BaLa6Sc14Sb4Te12 [R3m]
functional: ML-r2SCAN+rVV10
elastic stiffness C44: 36.1 GPa

Mn3NiO8 [R-3m]
functional: ML-r2SCAN+U+rVV10
gap to the next-higher conduction band in the same spin channel: 0.30 eV

Ag5GeBi4 [I4/m]
functional: ML-r2SCAN+rVV10
imaginary relative permittivity (2nk) at 633 nm: 21.7

cubic YPd3 (111)/hexagonal La (0001) interface
functional: ML-r2SCAN+rVV10
work function of YPd3 minus that of La: 0.68 eV

Y2Nb4Zn5SnC3 [P4mm]
functional: ML-r2SCAN meta-GGA
ε2^inter(5 eV): 9.2

La3Zn2Al [P4/mmm]
functional: ML-r2SCAN meta-GGA
elastic stiffness C66: 39.7 GPa

Ba5Pd2In [I4/mcm]
functional: ML-r2SCAN meta-GGA
reflectance at 550 nm: 47.8 %

Ag3BiV2O8 [C2/c]
functional: ML-r2SCAN+U
slope of ln(magnetic moment) vs. ln(volume): 0.18